Throughout this document, values are a machine-learned model's estimates of what the named functional would produce, not calculations or measurements. Some random noise has been added.

In this work, the binding energy (neutral pair from neutral constituents, positive means attraction) for the (H_i–Co_Ge) defect complex in zinc-blende Si0.5Ge0.5 (an ordered alloy) at the estimated HSE06 level is 2.4 eV.
With estimated HSE06, the association energy for neutral defects (positive if bound) for the S$_{Sb}$–Br$_{Sb}$ pair in zinc blende gallium antimonide is about 0.2 eV.
Q: What is the estimated r²SCAN best-site segregation energy (interface minus semiconductor interior) for an interface between PtSn2 and Si(001) containing substitutional Se on the Si site (remark: an idealized interface)? A: about -1.64 eV.
When silicon-I containing an interstitial Co atom attached to a single In2V defect (remark: all defects neutral) is treated with estimated HSE06, the interstitial trapping energy is 2.4 eV.
If you need the interfacial work of separation (both surfaces relaxed, impurity retained by the one that binds it more strongly) for a film of Mg(0001) on TiN(001) with an amount of O equivalent to 0.44 ML at the interface (remark: not checked against measurements), estimated r²SCAN gives 1.4 J/m².
Estimated r²SCAN+rVV10 separation energy per unit area (after relaxation, impurity kept on the side that minimizes the energy) for Ag(001) bonded to MoB2(10-14) with O at an areal density of 4.3 nm^-2 in between (remark: this method has passed no lab check, and failed one on pairs that react): 1.19 J/m².
Estimated HSE06 predicts the complex binding energy (neutral defects, isolated defects minus complex) for a vacancy of Ge next to Mn on Ge's site in alpha-quartz GeO2 (P3121) to be about 3.0 eV.
Modelling the fluorine–tellurium complex (F(O)–Te(O)) in cubic diindium trioxide with estimated HSE06, one finds that the complex binding energy (positive means attraction) for neutral pair from neutral constituents is -0.10 eV.
Estimated HSE06 | the Sb-vacancy pair (SbAl–VAs) in AlAs | E_b for neutral defects (isolated defects minus complex) | about 2.2 eV
Based on estimated HSE06, the pair binding energy for neutral defects (positive = bound) for Bi on Sb's site next to Se on Sb's site in zinc-blende GaSb (F-43m) is estimated at 0.3 eV.
The estimated HSE06 value of the binding energy (energy released on pairing) for neutral defects for the complex formed by rhenium on a lattice site and interstitial sulfur in diamond cubic silicon (Fd-3m, No. 227) is 0.89 eV.
Within estimated r²SCAN, the segregation energy (final minus initial energy as the dopant leaves the semiconductor interior for the best interface site) for interstitial C at the junction of Er5Si3 and Si(001) (remark: an idealized interface) comes to -3.0 eV.
Question: For an interstitial B atom at the plane of contact between Cd (hcp) and Si(111) (remark: an idealized interface), what is the segregation energy (final minus initial energy as the dopant leaves the semiconductor interior for the best interface site) in estimated r²SCAN? Answer: about -2.0 eV.
The estimated HSE06 functional places the association energy for neutral pair from neutral constituents (positive = bound) for a pair made of a substitutional ruthenium dopant and hydrogen at an interstitial site in α-germanium at 1.76 eV.
We report the estimated r²SCAN work of separation (relaxed separated slabs minus the joined interface, per unit area, with the impurity on its preferred side) for a layer of Ir(111) on a substrate of Pt-terminated PtCoO2(0001) with 1.3e15 O atoms per square centimetre sandwiched between them (remark: not checked against measurements) as about 2.8 J/m².
In the estimated r²SCAN description of In on a host lattice site at an interface site in the Sc5Si3 (Mn5Si3 type)/SiGe(001) stack (remark: an idealized interface), the segregation energy (energy change on moving the dopant from inside the semiconductor to its most stable interface site) is about -1.2 eV.
Modelling Sn occupying one Si site at the boundary between SiGe(001) and a film of SiN0.52O1.22 (remark: an idealized interface; a learned potential made the glass) with estimated r²SCAN, one finds that the segregation energy (energy change on moving the dopant from inside the semiconductor to its most stable interface site) is -0.8 eV.
